{"formula": "Bi₂Ga₄S₉", "sg": "No. 11", "xc": "ML-r2SCAN, over all directions", "mean electron effective mass [m_e]": 0.61}
{"formula": "Pr4CuO7", "sg": "C2/m", "xc": "ML-r2SCAN meta-GGA", "mean electron effective mass [m_e]": 1.34}
{"formula": "CaYAgSe₃", "sg": "No. 12", "xc": "ML-r2SCAN meta-GGA", "mean electron effective mass [m_e]": 0.39}
{"formula": "C₅H₇N₃OSe₂", "sg": "No. 2", "xc": "ML-r2SCAN+rVV10", "mean electron effective mass [m_e]": 3.2}